These notes report only estimates from a machine-learned model of what the named methods would give, not calculations or measurements. Some random noise has been added.

The ML-r2SCAN+rVV10 number for the relaxed adhesion energy (work per area to split the interface, minimized over which surface keeps the impurity) of Bi(0001) on TaN-terminated tungsten carbide-structured TaN(101̄1) with S at a dose of 3.0e14 cm^-2 where the two meet (remark: this method has passed no lab check, and failed one on pairs that react) is 0.7 J/m2.
Based on ML-r2SCAN+rVV10, the relaxed adhesion energy (work per area to split the interface, minimized over which surface keeps the impurity) for Ta₃N₅(011) coated with Cu(111), with 0.11 ML of C at the boundary (remark: this method failed its lab check) is estimated at about 1.3 J/m2.
Note that the ML-r2SCAN+rVV10 relaxed adhesion energy (work per area to split the interface, minimized over which surface keeps the impurity) for SnO₂(110) coated with Au(111), with Si at 8.2 atoms per nm² at the boundary (remark: this method failed a lab check: a work of adhesion's change between two substrates) is 2.5 J/m2.
Checked the ML-r2SCAN+rVV10 relaxed interfacial work of separation for the CuZn(110)-on-Ni₂B(101) interface carrying 0.25 ML of Zr (remark: this method has passed no lab check, and failed one on pairs that react) and got 3.0 J/m2.
The ML-r2SCAN+rVV10 number for the relaxed work of separation of the interface between Nb(110) and TiN(110) containing an amount of Mg equivalent to 0.18 ML (remark: this method has passed no lab check, and failed one on pairs that react) is 3.3 J/m2.
Our ML-DFT-r2SCAN estimate of the work of separation (relaxed separated slabs minus the joined interface, per unit area, with the impurity on its preferred side) for Ru(0001) deposited over a sheet density of 3.1e14 Al atoms per cm² on SnO₂(110) (remark: not checked against measurements) is 1.5 J/m2.
Going by ML-DFT-r2SCAN, the work of separation (relaxed separated slabs minus the joined interface, per unit area, with the impurity on its preferred side) for the Ni(111)/rock salt-structured TaN(001) interface with 11.4 F atoms per square nanometre (remark: not checked against measurements) should be 0.2 J/m2.
At the ML-DFT-r2SCAN level, the impurity-modified work of separation for Pb(111) deposited over an amount of Ti equivalent to 3/4 ML on Nb-terminated NbB₂(0001) (remark: not checked against measurements) is 2.3 J/m2.
Modelling the Au(001)/baddeleyite-structured HfO₂(111) stack with a sheet density of 4.1e14 S atoms per cm² between the layers (remark: this method failed a lab check: a work of adhesion's change between two substrates) with ML-r2SCAN+rVV10, one finds that the relaxed separation work (lower of the values for leaving the impurity on the film or on the substrate) is 0.5 J/m2.
The ML-DFT-r2SCAN data give the relaxed adhesion energy (work per area to split the interface, minimized over which surface keeps the impurity) for SrMoO₄(112) covered first with 8.4 atoms of Cl per square nanometre and then with Pt(001) (remark: not checked against measurements) as about 0.3 J/m2.
Density functional theory with ML-r2SCAN+rVV10 puts the work of separation after relaxation for In(101) deposited over 7.2 S atoms per square nanometre on Al-terminated AlB₂(0001) (remark: this method has passed no lab check, and failed one on pairs that react) at about 0.4 J/m2.
With ML-r2SCAN+rVV10, the impurity-modified work of separation for the Ta(110)/NaCl(001) interface after the addition of 0.85 ML of H (remark: this method failed a lab check: a work of adhesion's change between two substrates) is 0.5 J/m2.
